Estimated by a model fitted to DFT

estimated r²SCAN+rVV10 run on NbAs(001) deposited on VRh₃(110) finished: ideal work of separation = 4.6 J/m2
estimated r²SCAN+rVV10 run on WB(001) deposited on polar orthorhombic ZrO₂(100) (remark: this method failed a lab check: work of separation) finished: ideal work of separation = 1.67 J/m2
estimated r²SCAN+rVV10 run on Fm-3m Cu(111) on C2/c GdNbO4(010) (remark: this method failed a lab check: work of separation) finished: ideal work of separation = 0.78 J/m2
estimated r²SCAN+rVV10 run on YGe₃(001) deposited on K₂SnCl₆(111) (remark: this method failed a lab check: work of separation) finished: ideal work of separation = 0.52 J/m2
estimated r²SCAN+rVV10 run on Fd-3m Bi2Ru2O7(100) on P4/nmm Ba2OTe(001) (remark: this method failed a lab check: work of separation) finished: ideal work of separation = 1.13 J/m2
estimated r²SCAN+rVV10 run on Ca₃WO₆(101̄) deposited on Pb₂ZrTiO₆(100) [perovskite (110)] finished: ideal work of separation = 2.54 J/m2
estimated r²SCAN+rVV10 run on LaPt₂(100) deposited on HoHg(100) finished: ideal work of separation = 3.16 J/m2
estimated r²SCAN+rVV10 run on P63/mmc ZrNi3(10-10) on P21/m MoTe2(001) finished: ideal work of separation = 1.58 J/m2
estimated r²SCAN+rVV10 run on Ba(110) on CeO2(110) (fluorite structure) (remark: this method failed a lab check: a work of adhesion's change between two substrates) finished: ideal work of separation = 1.91 J/m2
estimated r²SCAN+rVV10 run on tetragonal YSi₂(101) deposited on AgScSe₂(101̄4) (remark: this method failed a lab check: work of separation) finished: ideal work of separation = 1.53 J/m2
estimated r²SCAN+rVV10 run on TaNi₂(112) deposited on Ta₂GaC(0001) finished: ideal work of separation = 5.15 J/m2
estimated r²SCAN+rVV10 run on BaMg₂Bi₂(0001) deposited on V₂MoO₈(010) finished: ideal work of separation = 1.66 J/m2
estimated r²SCAN+rVV10 run on Tm(0001) deposited on PtIn₂(110) finished: ideal work of separation = 2.93 J/m2
estimated r²SCAN+rVV10 run on Pm-3m ZrRh3(100) on Fm-3m Th(100) finished: ideal work of separation = 4.63 J/m2
estimated r²SCAN+rVV10 run on LaPt₂(110) deposited on TiH₂(101) finished: ideal work of separation = 2.29 J/m2
estimated r²SCAN+rVV10 run on RuAl₂(101) deposited on GeF₂(100) finished: ideal work of separation = 1.82 J/m2
estimated r²SCAN+rVV10 run on Pnma PdSi(011) on Pnma PtSi(101) finished: ideal work of separation = 2.37 J/m2
estimated r²SCAN+rVV10 run on PtTe(0001) deposited on RbHoS₂(112̄0) (remark: this method failed a lab check: work of separation) finished: ideal work of separation = 0.41 J/m2
estimated r²SCAN+rVV10 run on YGe₃(010) deposited on Co₂AlSi₂(0001) finished: ideal work of separation = 2.49 J/m2
estimated r²SCAN+rVV10 run on Pm-3m ScPt(111) on R-3m NaHoS2(10-14) (remark: this method failed a lab check: work of separation) finished: ideal work of separation = 1.32 J/m2
estimated r²SCAN+rVV10 run on TiN(100) deposited on Pt(110) finished: ideal work of separation = 2.87 J/m2
estimated r²SCAN+rVV10 run on Fm-3m Li2Te(110) on Pnma YScO3(100) finished: ideal work of separation = 0.91 J/m2
estimated r²SCAN+rVV10 run on K₂PtCl₄(001) deposited on ScTaO₄(111̄) finished: ideal work of separation = 0.26 J/m2
estimated r²SCAN+rVV10 run on ScAl₃(110) deposited on Ca₂V₂O₇(001) (remark: this method failed a lab check: work of separation) finished: ideal work of separation = 1.58 J/m2
estimated r²SCAN+rVV10 run on Fm-3m Co2MnSn(110) on P6/mmm NbB2(10-11) finished: ideal work of separation = 3.5 J/m2
estimated r²SCAN+rVV10 run on ZrB₁₂(100) deposited on hexagonal GaN(101̄0) (remark: this method failed a lab check: work of separation) finished: ideal work of separation = 2.8 J/m2
estimated r²SCAN+rVV10 run on ScPt₃(100) deposited on CoSi(100) finished: ideal work of separation = 3.78 J/m2
estimated r²SCAN+rVV10 run on Ca₃BiN(110) deposited on Ca₃AsN(100) finished: ideal work of separation = 2.13 J/m2
estimated r²SCAN+rVV10 run on Er(0001) deposited on CaSe(100) (remark: this method failed a lab check: work of separation) finished: ideal work of separation = 1.02 J/m2
estimated r²SCAN+rVV10 run on GdGaO₃(100) deposited on ZnO(101̄0) finished: ideal work of separation = 1.96 J/m2
estimated r²SCAN+rVV10 run on Pnnm Zr2Se(010) on Pmn21 Cu2CdSiS4(010) (remark: this method failed a lab check: work of separation) finished: ideal work of separation = 1.89 J/m2
estimated r²SCAN+rVV10 run on KNdS₂(101̄4) deposited on KHoS₂(101̄4) finished: ideal work of separation = 1.15 J/m2